ML estimates for materials that may not exist (not first-principles results)

ML-r2SCAN gives non-crystalline Fe66Ca15Zr8P11 (remark: a learned potential made the glass) a mean coordination of 11.7.

ML-r2SCAN gives CaLaMg2Sn2 in No. 164 an elastic constant (C13) of 25 GPa.